Approximate values: calculated results with some random noise added.

Note that the approximate HSE06 transition level below conduction band (-1/-2) for a Sr–C defect pair (Sr_Hf–C_O) in m-HfO2 is about 2.53 eV.
Q: What is the approximate HSE06 binding energy (positive if they attract) (between neutral defects) for a vacancy–N defect pair (V_O–N_O) in monoclinic Ga2O3? A: 0.40 eV.
Density functional theory with approximate r2SCAN+rVV10 with HSE06 band edges puts the electron barrier for P6/mmm YSi2(10-10) on Fm-3m NiO(100) (remark: this method failed a lab check: a barrier's change between two metals on one substrate) at about 1.93 eV.
The approximate r2SCAN result for the free energy of segregation to grain boundaries of Ti with Re in solid solution (750 K) is about -0.9 eV.
In this work, the activation energy of diffusion for diffusion of the Al_Ag-V_Ag complex in Ag at the approximate r2SCAN level is 1.5 eV.
Modelling a vertical HfSSe/WSi2N4 heterostructure of monolayers with approximate r2SCAN+rVV10 with HSE06 band edges, one finds that the electron barrier from the lower sheet into the upper is about -1.77 eV.
For the migration barrier (in all three dimensions) of N diffusing interstitially in rock-salt TiC (Fm-3m), approximate r2SCAN yields 2.67 eV.
For Ag with Te in solid solution (800 K), approximate r2SCAN gives the free energy of segregation to grain boundaries as about -0.3 eV.
The predicted segregation energy (from the interior of Ge) for Li as an interstitial at the interface of GaAs on Ge(001) (1.55×10¹⁴ per cm²), using approximate HSE06, is -0.07 eV.
Q: What is the approximate r2SCAN segregation energy (from the interior of Si) for B incorporated on Ge or Si sites at the boundary between the Si0.75Ge0.25 layer and the underlying Si(110) (areal density 1.19 × 10¹⁴ cm⁻²) (remark: the alloy is an ordered stand-in)? A: about -0.19 eV.
What does approximate r2SCAN give for the shift of the band offsets (Ge less Si0.25Ge0.75) of C in place of Ge or Si at the interface of Ge on Si0.25Ge0.75(001) (0.79×10¹⁴ per cm²) (remark: the alloy is an ordered stand-in)? 0.01 eV.
Approximate HSE06 migration barrier (along [0 1 0]) for C diffusing interstitially in bixbyite Y2O3 (Ia-3, doubly negative): about 1.6 eV.
With exchange and correlation described by approximate r2SCAN+rVV10 with HSE06 band edges, the valence offset (film less substrate) for I41/amd TbAsO4(100) on C2/m As2Te3(001) (remark: 4f levels left out) is -3.91 eV.
With approximate r2SCAN, the transition level above valence band (+1/0) for a Ga–B defect pair (Ga_i–B_Ga) in GaN is about 2.69 eV.
Method: approximate HSE06; property: binding energy (positive if they attract) (Ga_Si(-1) + F_i(+1) → Ga_Si–F_i(0)); structure: a F–Ga defect pair (F_i–Ga_Si) in 4H-SiC; value: about 0.4 eV.
In the approximate r2SCAN+rVV10 with HSE06 band edges description of the NaTmS2(10-14) (R-3m)/SrBi2Ta2O9(100) (Cmc21) interface (remark: 4f levels left out), the conduction offset (film less substrate) is 0.48 eV.
Estimated metastable transition level below conduction band (+5/+4) for S on O's site next to interstitial N in monoclinic HfO2 (P21/c) (remark: S_O–N_i(+5) can rearrange into a lower defect; S_O–N_i(+5) may not be converged; S_O–N_i can rearrange into a lower defect; a level of S_O–N_i may be missing) (approximate HSE06): 4.6 eV.
